Values estimated by a neural network:

We ran ML-r²SCAN on Pd deposited on Si(001) and found that its specific interfacial energy is -4.0 J m-2. We ran ML-r²SCAN on Co3Ge (space group Cmcm, No. 63) and found that its ΔEf is 0.0 eV atom⁻¹. We ran ML-r2SCAN+rVV10 on ZrRuP2(20-1) surface (space group Cm, No. 8) and found that its surface energy γ is 1.5 J m-2. When Sc2NbN2 (space group P-3m1, No. 164) is calculated with ML-r2SCAN+D4, the predicted band gap is 0.0 eV.